Surrogate-model predictions

| formula | method | work of separation (WoS) [J m-2] |
|---|---|---|
| Ti2GaN(0001) grown on In(110) | surrogate r2SCAN+rVV10 | 3.03 |
| NaF(100) grown on RbF(100) | surrogate r2SCAN+rVV10 | 0.25 |